{"formula": "Ca16Ni7PdRh8", "sg": "P6_3/mmc, No. 194", "xc": "ML-r2SCAN", "phonon-limited resistivity at 300 K [μΩ cm]": 53}
{"formula": "LaZn5(0001) (P6/mmm) contact to CdS(0001)A (P6_3mc)", "xc": "ML-r2SCAN+rVV10 with HSE06 band edges", "remark": "this method failed a lab check", "electron barrier [eV]": 0.16}
{"formula": "C10H21Cl2N3OPt", "sg": "P-1, No. 2", "xc": "ML-HSE06", "estimated band gap [eV]": 4.45}
{"formula": "Rh2Si in contact with β-Ga2O3(100)", "xc": "ML-r2SCAN", "interface energy [J/m²]": 1.64}
{"formula": "PbPd2Zn5", "sg": "Immm", "case": "(110) surface", "xc": "ML-r2SCAN", "work function [eV]": 4.15}
{"formula": "AgInO(AsO4)", "sg": "C2/c, No. 15", "xc": "ML-HSE06", "electronic permittivity": 4.32}
{"formula": "Na2MgGeO4", "sg": "P1, No. 1", "case": "for T = 300 K", "xc": "ML-r2SCAN", "isotopically pure lattice thermal conductivity [W/(m K)]": 5.4}
{"formula": "Nb3Au in contact with ZnO(0001)", "xc": "ML-r2SCAN with HSE06 band edges", "remark": "this method failed a lab check", "electron barrier [eV]": -0.69}
{"formula": "Y4Te2S", "sg": "R-3m", "xc": "ML-HSE06", "estimated band gap [eV]": 0.00}
{"formula": "Bi2OS2(001) (P4/nmm) on top of BaTe3(101) (P-42_1m)", "xc": "ML-r2SCAN+rVV10", "remark": "this method failed a lab check", "work of separation [J/m²]": 0.38}
{"formula": "amorphous Ho2O3 on GaAs", "xc": "ML-r2SCAN with hybrid band edges", "remark": "a learned potential made the glass; this method failed a lab check; 4f levels left out", "electron barrier [eV]": 1.68}
{"formula": "Rb2U7O22", "sg": "C2/c, No. 15", "xc": "ML-r2SCAN", "mean electron effective mass [m_e]": 28}
{"formula": "Co10Ag8IrRh", "sg": "Amm2, No. 38", "xc": "ML-PBEsol", "phonon-limited resistivity at 300 K [μΩ cm]": 10.5}
{"formula": "I4/mmm MoSi2(001) on R-3c Al2O3(0001), fit 2", "xc": "ML-r2SCAN+rVV10", "remark": "this method failed a lab check", "work of separation [J/m²]": 1.32}
{"formula": "Ra(110) (Im-3m) contact to Ca4P2O(001) (I4/mmm)", "xc": "ML-r2SCAN+rVV10 with HSE06 band edges", "remark": "this method failed a lab check", "electron barrier [eV]": 0.10}
{"formula": "WNi12Zn3", "sg": "P4/mmm, No. 123", "case": "(0 0 1) surface", "xc": "ML-r2SCAN", "work function [eV]": 4.54}
{"formula": "BaSrZr2Sc2N6", "sg": "P-1, No. 2", "case": "temperature: 300", "xc": "ML-r2SCAN", "mean lattice thermal conductivity with one isotope of each element at 300 K by the Boltzmann equation in r2SCAN [W/(m K)]": 3.8}
{"formula": "amorphous Cu65H24W11 (2.072 g/cc)", "xc": "ML-r2SCAN+rVV10", "remark": "a learned potential made the glass", "Young's modulus [GPa]": 108}
{"formula": "amorphous In0.69Sn0.18Ga0.13O1.59", "xc": "ML-r2SCAN+rVV10", "remark": "a learned potential made the glass", "formation energy [eV/atom]": -1.80}
{"formula": "K4La2Ru27Rh9", "sg": "Cmcm, No. 63", "xc": "ML-r2SCAN", "estimated band gap [eV]": 0.00}
{"formula": "Sc4Zn3Cd6In2O18", "sg": "P-1, No. 2", "xc": "ML-r2SCAN+U and PBEsol+U", "static dielectric constant": 15.6}
{"formula": "Ca3Ni7Pd2", "sg": "R-3m", "xc": "ML-r2SCAN", "plasma frequency [eV]": 2.91}
{"formula": "Li7CoF12", "sg": "P-1, No. 2", "xc": "ML-r2SCAN+U", "shear modulus [GPa]": 25.1}
{"formula": "Dy3Au3Bi4", "sg": "I-43d", "xc": "ML-r2SCAN, quasi-harmonic to first order", "mean linear thermal expansion at 300 K by r2SCAN [10⁻⁶/K]": 14.9}